Surrogate-model predictions for materials that may not exist (not first-principles results):

* Sc₅AuGa₂ [I4/mcm], gold–gallium anti-site defect pair, charge: 0: ML-r²SCAN total energy change on exchanging the positions of two nearby atoms 0.33 eV
* Cmcm YGe (001)/P1̄ HfZrO₄ (101) [baddeleyite (-101)] stack: ML-r2SCAN+rVV10 (remark: this method failed a lab check) work of separation W_sep 1.56 J/m^2
* CeTi₂O₅ [P1̄]: ML-r2SCAN+U CBM effective mass 4.3 m₀
* Nb [Im3̄m], dilute Co impurity: ML-r²SCAN enthalpy of solution from the pure element 0.27 eV
* Cu₃Se₂ contact to Si (100), with Sb segregation: ML-r2SCAN with HSE06 band edges (remark: this method failed a lab check) E_c − E_F at the interface 0.33 eV
* V₆InAg₃Te₄S₂ [I4̄2m]: ML-r²SCAN modulus of rigidity (G) 21.7 GPa
* CuCrZrN4 [P-1]: ML-r2SCAN and PBEsol+U static dielectric constant κ 32.2
* Sr₆Co₃FeO₁₂ [C2]: ML-r2SCAN+U and PBEsol+U ε_inf 5.78
* RuTa₁₁N₁₂ [R32]: ML-PBEsol modulus of rigidity (G) 234 GPa
* monolayer MoTe2 on Tl(10-10): ML-r2SCAN+rVV10 with HSE06 band edges (remark: this method failed a lab check) E_c − E_F at the interface 0.37 eV
* ZnAl₂O₄ [Fd3̄m], Vac_O migration, ion charge: -2, path: the easiest: ML-HSE06 on a learned potential's paths activation barrier for hopping 1.40 eV
* Ca2Pd3Cu [R-3m], (10-11) surface: ML-r²SCAN E_vac − E_F 2.82 eV
* C₆H₅N₃O₂(011) surface [P2₁2₁2₁]: ML-r²SCAN VBM depth below vacuum 6.19 eV
* ZnInHfN₃(120) surface [Pca2₁]: ML-r²SCAN surface formation energy 1.52 J/m^2
* P63/mmc Tc(10-10) on Fd-3m CoAl2O4(100): ML-r2SCAN+rVV10 (remark: this method failed a lab check) work of separation W_sep 2.43 J/m^2
* Cu6ZnGe [Pmm2]: ML-r²SCAN (remark: without LO-TO splitting) highest Γ-point phonon frequency 243 1/cm